Cd2SeTe(001) covered by FeGe / ML-r2SCAN / specific interfacial energy: 1.43 J/m^2
La3B4S (P-6m2), (11-26) facet / ML-r2SCAN / γ_surf: 1.05 J/m^2
a-In2O3 / ML-r2SCAN+rVV10 (remark: a learned potential made the glass) / elastic modulus (E): 109 GPa
a-Ga26Se74 / ML-r2SCAN+rVV10 (remark: a learned potential made the glass) / formation energy: -0.33 eV atom⁻¹